Estimates, from a fitted model

In the case of Pt₃Sb₆Te, the room-temperature ML-estimated elastic constant C44 is 48 GPa.
In the case of Sr2CaZn2(BiO4)2, the room-temperature ML-estimated bulk modulus is 89 GPa.
In the case of Nb₀.₂₇₉Mo₀.₇₃₂Co₁.₇₃₉Rh₀.₂₅, the room-temperature ML-estimated Debye temperature Θ_D is 410 kelvins.
In the case of InB₂O₄Br, the room-temperature ML-estimated band gap energy is 4.17 eV.
In the case of Pr₂MnSrO₆, the room-temperature ML-estimated thermal conductivity κ is 1.61 W/(m K).
In the case of V2Tl4TeO10, the room-temperature ML-estimated thermal conductivity κ is 0.441 W/(m K).
In the case of Gd₅B₆, the room-temperature ML-estimated bulk modulus is 91 GPa.
In the case of KC3, the room-temperature ML-estimated enthalpy of formation from the elements is 0.01 eV atom⁻¹.
In the case of KPb₂Br₅ (I4/mcm, no. 140), the room-temperature ML-estimated lattice constant a is 8.99 Å.
In the case of BaNaZnH₃ (P6₃/mmc, no. 194), the room-temperature ML-estimated band gap energy is 3.74 eV.
In the case of Tl₃Se₃Sb, the room-temperature ML-estimated thermal conductivity κ is 0.309 W/(m K).
In the case of As2S2O3, the room-temperature ML-estimated thermal conductivity κ is 1.97 W/(m K).
In the case of KEr0.92Lu0.08Se2, the room-temperature ML-estimated band gap energy is 3.18 eV.
In the case of Rb₄Zn₇Bi₇, the room-temperature ML-estimated volume per atom is 32.5 Å³/atom.
In the case of ZnSnP1.21As0.79, the room-temperature ML-estimated thermal conductivity κ is 1.81 W/(m K).
In the case of Rb2NaLaCl6, the room-temperature ML-estimated enthalpy of formation from the elements is -2.48 eV atom⁻¹.